Every entry in this file is a machine-learned estimate of what the listed functional would return, not a calculated or measured result. Some random noise has been added.

With ML-estimated DFT-HSE06, the binding energy (positive if they attract) (between neutral defects) for Co on Ge's site next to vanadium on Ge's site in zinc-blende SiGe (F-43m, an ordered alloy) is 1.37 eV.
The ML-estimated DFT-HSE06 prediction for the pairing energy for neutral pair from neutral constituents (energy released on pairing) of a Ta_i-P_O pair in cubic scandium oxide is 3.9 eV.
Evaluating the binding energy (neutral defects, energy cost of separating the pair) for the titanium-silicon pair (Tiᵢ–Si_O) in rutile SnO₂ (P4₂/mnm, no. 136) with ML-estimated DFT-HSE06 gives -0.4 eV.
For Ba(110)/MgSiN2(100) with fluorine impurities at 7.3e14 cm⁻² between film and substrate (remark: this method failed its lab check), the relaxed separation work expected from ML-estimated r2SCAN+rVV10 is about 1.59 J m⁻².
Here the relaxed film-substrate work of separation for the Sr(111)-on-Ta2C(01-11) interface carrying 10.0 hydrogen atoms per square nanometre (remark: this method has passed no lab check, and failed one on pairs that react) is given by ML-estimated r2SCAN+rVV10 as 1.8 J m⁻².
In ML-estimated DFT-r2SCAN, the interfacial dopant segregation energy associated with gallium on the Si sublattice at the junction of Ag (fcc) and SiGe(100) (remark: an idealized interface) is -0.2 eV.
Evaluating the neutral-interstitial binding energy for the dopant-decorated vacancy B2V in diamond cubic Si after capturing a single hydrogen interstitial with ML-estimated DFT-HSE06 gives 2.9 eV.
Method: ML-estimated DFT-r2SCAN; property: best-site segregation energy (interface minus semiconductor interior); structure: the F_i defect at the interface of Ir on Si(110) (remark: an idealized interface); value: about -1.3 eV.
System: P on Si's site next to interstitial Fe in diamond cubic Si (Fd-3m); functional: ML-estimated DFT-HSE06; binding energy E$_b$ for neutral defects (positive if bound): about 0.60 eV.
If ML-estimated r2SCAN+rVV10 is used for Li2O(110) coated with Zn(0001), with 8.5 atoms/nm² of nitrogen at the boundary (remark: this method failed a lab check: a work of adhesion's change between two substrates), the resulting relaxed work of separation (impurity left on the energetically preferred surface) is 0.45 J m⁻².
If ML-estimated DFT-HSE06 is used for the P3V cluster in diamond cubic elemental silicon after capturing interstitial sulfur (remark: all defects neutral), the resulting interstitial-to-cluster binding energy is 2.6 eV.
The bulk-to-interface segregation energy for Zr3Au on Si(110) with titanium at an interstitial site at the interface (remark: an idealized interface), according to ML-estimated DFT-r2SCAN, is -2.0 eV.
What does ML-estimated DFT-r2SCAN give for the relaxed separation work of the Ag(001)/Ta-terminated Ta2AlC(0001) boundary decorated with boron impurities at 7.2e14 cm⁻² (remark: not checked against measurements)? 2.27 J m⁻².
The value we adopt for the ML-estimated DFT-r2SCAN segregation energy (dopant energy at the best interface site minus that inside the semiconductor) of sulfur at a site normally held by Si at an interface site in the Mo2C/Si(110) stack (remark: an idealized interface) is -2.82 eV.
Applied to interstitial Au next to interstitial Mo in tetragonal SrTiO3 (I4/mcm), ML-estimated DFT-HSE06 gives the binding energy (positive if they attract) (between neutral defects) as 2.0 eV.
Note on the Bi (arsenic type)/Ge(100) interface with interstitial oxygen (remark: an idealized interface): energy of segregation (dopant at the optimal interface site minus dopant in the semiconductor) with ML-estimated DFT-r2SCAN is about -0.3 eV.
Within the ML-estimated DFT-r2SCAN approximation, the relaxed work of separation (impurity left on the energetically preferred surface) for W(110) bonded to N-terminated tungsten carbide-structured TaN(10-12) with 14.0 atoms of oxygen per square nanometre in between (remark: not checked against measurements) takes the value about 0.91 J m⁻².
The ML-estimated DFT-r2SCAN bulk-to-interface transfer energy (dopant energy at the best interface site minus that in the semiconductor) for the hydrogen interstitial located at the Ge(100)/Sr boundary (remark: an idealized interface) is -2.07 eV.
